Approximate values from a learned model for real and hypothetical materials.

ML-r2SCAN with hybrid band edges run on GaN channel with an amorphous Hf0.6Al0.4O1.54N0.17 dielectric (remark: a learned potential made the glass; this method failed a lab check) finished: conduction band offset (CBO, barrier for electrons) = 1.89 eV
ML-r2SCAN with hybrid band edges run on GaN channel with an amorphous Y0.6Dy0.4O1.5 dielectric (remark: a learned potential made the glass; this method failed a lab check; 4f levels left out) finished: conduction band offset (CBO, barrier for electrons) = 1.30 eV
ML-r2SCAN with hybrid band edges run on SiGe channel with an amorphous Zr0.6Sc0.4O1.8 dielectric (remark: a learned potential made the glass; this method failed a lab check) finished: conduction band offset (CBO, barrier for electrons) = 1.71 eV
ML-r2SCAN with hybrid band edges run on In2AsP channel with an amorphous Ga2O3 dielectric (remark: a learned potential made the glass; this method failed a lab check) finished: conduction band offset (CBO, barrier for electrons) = 0.82 eV